Machine-learning estimates, not calculations

Calculations on the La(Sr)–Br(O) pair in antiferrodistortive SrTiO3 with ML-HSE yield a binding energy (positive if they attract) (Br_O(+3) + La_Sr(+1) → Br_O–La_Sr(+4)) of -0.23 eV. Calculations on Al on Ge's site next to C on O's site in rutile GeO2 [P42/mnm] with surrogate HSE yield a binding energy (positive if they attract) (between neutral defects) of 1.79 eV. With ML-estimated HSE, we obtain for the N(i)–Na(Mo) pair in 2H-MoS2 [P6_3/mmc, No. 194] a binding energy (positive if they attract) (Na_Mo(-1) + N_i(+1) → Na_Mo–N_i(0)) of 1.6 eV. With ML-estimated HSE, we obtain for the Zr(Hf)–B(Hf) pair in baddeleyite-type HfO2 a binding energy (positive if they attract) (between neutral defects) of 0.05 eV.